Machine-learning estimates for materials that may not exist (not first-principles results)

At the ML-HSE06 + SOC level, the In<sub>x</sub>Ga<sub>1−x</sub>Sb (x = 0.5)/In<sub>0.1875</sub>Al<sub>0.75</sub>Ga<sub>0.0625</sub>As<sub>0.1875</sub>Sb<sub>0.8125</sub> heterojunction, pseudomorphic on GaSb(001) (remark: this method failed a lab check) shows an electron barrier from the first layer into the second of 0.56 eV.

At the ML-HSE06 + SOC level, the In<sub>0.375</sub>Ga<sub>0.625</sub>As<sub>0.4375</sub>P<sub>0.5625</sub>/In<sub>x</sub>Ga<sub>1−x</sub>As (x = 0.375) heterojunction, pseudomorphic on InP(001) (remark: this method failed a lab check) shows an electron barrier from the first layer into the second of -0.29 eV.